* a-SiO₂/(Ho,Sc)O_x/a-HfO₂ (Ho:Sc = 75:25 in the interlayer): ML-r2SCAN (remark: a learned potential made the glass; this method failed a lab check; the HfO2 is largely crystalline) threshold shift -0.303 V
* a-SiO₂/(Na,Y)O_x/a-HfO₂ (Na:Y = 75:25 in the interlayer): ML-r2SCAN (remark: a learned potential made the glass; this method failed a lab check; the HfO2 is largely crystalline) threshold shift -1.359 V
* a-SiO₂/(Ta,W)O_x/a-HfO₂ (Ta:W = 75:25 in the interlayer): ML-r2SCAN (remark: a learned potential made the glass; this method failed a lab check; the HfO2 is largely crystalline) threshold shift -0.226 V
* amorphous SiO2/HfO2 with an oxide layer of 50% Al and 50% Po: ML-r2SCAN (remark: a learned potential made the glass; this method failed a lab check; the HfO2 is largely crystalline) threshold shift -0.600 V
* a-SiO₂/(Cs,Tb)O_x/a-HfO₂ (Cs:Tb = 75:25 in the interlayer): ML-r2SCAN (remark: a learned potential made the glass; this method failed a lab check; the HfO2 is largely crystalline) threshold shift -1.762 V
* a-SiO₂/(Ta,Y)O_x/a-HfO₂ (Ta:Y = 75:25 in the interlayer): ML-r2SCAN (remark: a learned potential made the glass; this method failed a lab check; the HfO2 is largely crystalline) threshold shift -0.167 V
* a-SiO₂/(Cs,Hg)O_x/a-HfO₂ (Cs:Hg = 50:50 in the interlayer): ML-r2SCAN (remark: a learned potential made the glass; this method failed a lab check; the HfO2 is largely crystalline) threshold shift -1.664 V
* a-SiO₂/(Sc,U)O_x/a-HfO₂ (Sc:U = 75:25 in the interlayer): ML-r2SCAN (remark: a learned potential made the glass; this method failed a lab check; the HfO2 is largely crystalline) threshold shift -0.141 V